# Values estimated by a neural network for real and hypothetical materials (not first-principles results)

| formula | space group | theory | result |
|---|---|---|---|
| Rb<sub>3</sub>Y<sub>2</sub>(AsO<sub>4</sub>)<sub>3</sub> | Ia-3d | ML-r2SCAN | ε<sub>∞</sub> (r2SCAN) 2.96 |
| C18H42O2OsP2 | P-1 | ML-r2SCAN | ε<sub>∞</sub> (r2SCAN) 2.65 |
| ordered Bi<sub>2</sub>Te<sub>1.5</sub>S<sub>1.5</sub> | R3m | ML-r²SCAN and r²SCAN+rVV10 | electronic part of the relative permittivity (ε<sub>el</sub>) 17.4 |
| CoCrF6 | I41/a | ML-r²SCAN+U and HSE06 | electronic part of the relative permittivity (ε<sub>el</sub>) 2.78 |
| Ag<sub>4</sub>SO<sub>4</sub> | I-42m | ML-HSE06 | electronic part of the relative permittivity (ε<sub>el</sub>) 4.72 |
| CsMoF<sub>4</sub> | P-1 | ML-r²SCAN+U and HSE06 | electronic part of the relative permittivity (ε<sub>el</sub>) 2.37 |
| Al4As2O11 | R3m | ML-HSE06 | electronic part of the relative permittivity (ε<sub>el</sub>) 2.82 |
| P<sub>3</sub>N<sub>5</sub> | C2/c | ML-HSE06 | electronic part of the relative permittivity (ε<sub>el</sub>) 3.82 |
| Gd<sub>2</sub>O<sub>2</sub>(SnN<sub>2</sub>) | P-3m1 | ML-HSE06 | electronic part of the relative permittivity (ε<sub>el</sub>) 5.40 |
| Ba<sub>2</sub>AgSb | Fm-3m | ML-HSE06 | electronic part of the relative permittivity (ε<sub>el</sub>) 21.7 |
| Cs<sub>2</sub>Hg<sub>28</sub>Te<sub>8</sub>Se<sub>21</sub> | C2 | ML-r²SCAN and r²SCAN+rVV10 | electronic part of the relative permittivity (ε<sub>el</sub>) 10.0 |
| SrAl<sub>9</sub>ZrO<sub>15</sub>(BO<sub>3</sub>) | P6<sub>3</sub>/m | ML-HSE06 | electronic part of the relative permittivity (ε<sub>el</sub>) 3.16 |
| Rb<sub>2</sub>CuScCl<sub>6</sub> | Fm-3m | ML-HSE06 | electronic part of the relative permittivity (ε<sub>el</sub>) 3.21 |
| BiGaO2S | P4mm | ML-r2SCAN | ε<sub>∞</sub> (r2SCAN) 6.39 |
| Sr<sub>3</sub>Zr<sub>2</sub>Se<sub>7</sub> | I4/mmm | ML-r²SCAN and r²SCAN+rVV10 | electronic part of the relative permittivity (ε<sub>el</sub>) 8.3 |
| weberite-type Sm<sub>3</sub>NbO<sub>7</sub> | Cmcm | ML-HSE06 | electronic part of the relative permittivity (ε<sub>el</sub>) 4.29 |
| Li<sub>8</sub>CoO<sub>6</sub> | P6<sub>3</sub>cm | ML-r²SCAN+U and HSE06 | electronic part of the relative permittivity (ε<sub>el</sub>) 3.18 |
| FrPu2Cl7 | Cmmm | ML-r²SCAN and r²SCAN+rVV10 | electronic part of the relative permittivity (ε<sub>el</sub>) 3.22 |
| Ba<sub>3</sub>Sr<sub>4</sub>Ca<sub>2</sub>N<sub>6</sub> | Immm | ML-HSE06 | electronic part of the relative permittivity (ε<sub>el</sub>) 6.16 |
| SrNb<sub>2</sub>O<sub>6</sub> | C2/m | ML-r2SCAN | electronic part of the relative permittivity (ε<sub>el</sub>) 3.90 |
| Mg<sub>2</sub>HgCdTe<sub>4</sub> | I-42m | ML-r2SCAN | ε<sub>∞</sub> (r2SCAN) 6.88 |
| SnP<sub>2</sub>O<sub>7</sub> | C2/m | ML-r2SCAN | electronic part of the relative permittivity (ε<sub>el</sub>) 2.62 |
| VP2O6 | P1 | ML-HSE06 | electronic part of the relative permittivity (ε<sub>el</sub>) 2.79 |
| Al<sub>2</sub>BiAs | I-42d | ML-HSE06 | electronic part of the relative permittivity (ε<sub>el</sub>) 10.8 |